Al4Zr3H2O13 (R3m, #160)
functional: ML-r2SCANh
remark: without LO-TO splitting
highest Γ-point phonon frequency: 2886 cm⁻¹

RuPdTe (F-43m, #216)
functional: ML-r²SCAN
remark: without LO-TO splitting
highest Γ-point phonon frequency: 191 cm⁻¹

Si10H6CoN6NaO8 (P-1, #2)
functional: ML-r2SCAN+rVV10
remark: without LO-TO splitting
highest Γ-point phonon frequency: 2951 cm⁻¹

Ba3Zr2SbAs18IrPt14 (I-42d)
functional: ML-r²SCAN
remark: without LO-TO splitting
highest Γ-point phonon frequency: 294 cm⁻¹